Surrogate-model predictions

body-centered tetragonal In(110)/orthorhombic Ag2GeS3(110)
functional: ML-predicted r²SCAN+rVV10
remark: this method failed a lab check: work of separation
work of separation: 0.9 J/m²

cementite-type Cr3C(010)/bcc W(110)
functional: ML-predicted r²SCAN+rVV10
work of separation: 6.23 J/m²

Fm-3m Rh(111) on P6/mmm ZrB2(11-20)
functional: ML-predicted r²SCAN+rVV10
work of separation: 5.21 J/m²

α-GaGeTe(0001)/orthorhombic Ag2O3(110)
functional: ML-predicted r²SCAN+rVV10
work of separation: 1.24 J/m²

OsB2(210) covered by Rh(111)
functional: ML-predicted r²SCAN+rVV10
remark: this method has passed no lab check, and failed one on pairs that react
work of separation: 4.15 J/m²

cubic Mo3Ge(100)/trigonal MgBe2N2(0001)
functional: ML-predicted r²SCAN+rVV10
remark: this method failed a lab check: work of separation
work of separation: 1.38 J/m²

tetragonal WSi2(001)/orthorhombic IrSi(101)
functional: ML-predicted r²SCAN+rVV10
work of separation: 3.44 J/m²

CaMoO4(001) covered by Al3Sc(111)
functional: ML-predicted r²SCAN+rVV10
remark: this method failed a lab check: a work of adhesion's change between two substrates
work of separation: 0.95 J/m²

tetragonal MnGa(001)/cubic K2PtCl6(100)
functional: ML-predicted r²SCAN+rVV10
remark: this method failed a lab check: work of separation
work of separation: 0.72 J/m²

sulvanite-type Cu3TaTe4(110)/orthorhombic Na2S5(110)
functional: ML-predicted r²SCAN+rVV10
work of separation: 0.74 J/m²

cubic Nb3Pt(100)/cubic Ir(110)
functional: ML-predicted r²SCAN+rVV10
work of separation: 6.16 J/m²

KBr(110) covered by Sr(111)
functional: ML-predicted r²SCAN+rVV10
remark: this method failed a lab check: a work of adhesion's change between two substrates
work of separation: 0.34 J/m²